Ag4CuSe5 (Pc) by ML-r²SCANh => formation energy from the elements -0.1 eV per atom
intermetallic Pt3Ag3Ga (P-6m2) by ML-r2SCAN meta-GGA => formation energy from the elements -0.2 eV per atom
Ca2Fe6Si4AgPt3 (Pmn21) by ML-r²SCAN+rVV10 => formation energy from the elements -0.5 eV per atom
InSc2P3 (indium scandium phosphide) (P-3m1) by ML-r2SCAN meta-GGA => formation energy from the elements -1.1 eV per atom
LiMo2O4H (Cm) by ML-r²SCAN+U => formation energy from the elements -1.9 eV per atom
WBe2C2 (tungsten beryllium carbide) (P6_3/mmc) by ML-r²SCANh => formation energy from the elements -0.2 eV per atom
Ag3FeIn (P21/m) by ML-r2SCAN meta-GGA => formation energy from the elements 0.1 eV per atom
RhHfBa6S2I6 (C2/m) by ML-r²SCAN+rVV10 => formation energy from the elements -1.8 eV per atom
AlKTe3As2S2 (R-3) by ML-HSE06+D3 => formation energy from the elements -0.5 eV per atom
LaTaGaAg2W3 (Amm2) by ML-r2SCAN meta-GGA => formation energy from the elements 0.0 eV per atom
Ba6Ag5Sn (P3m1) by ML-r2SCAN meta-GGA => formation energy from the elements -0.3 eV per atom
RhAu2Zn8 (C2/m) by ML-r2SCAN meta-GGA => formation energy from the elements -0.2 eV per atom
Zn3Al2Sb2Te3 (C2) by ML-r²SCAN+rVV10 => formation energy from the elements -0.4 eV per atom
paranatrolite (Na2Al2Si3O10·3H2O) by ML-r2SCAN meta-GGA => formation energy from the elements -2.3 eV per atom
Zn4InBa4Sr2Si29 (I-4) by ML-r2SCAN meta-GGA => formation energy from the elements -0.2 eV per atom
Mo5Mg5Cl12F18 (Pm) by ML-r²SCANh => formation energy from the elements -2.6 eV per atom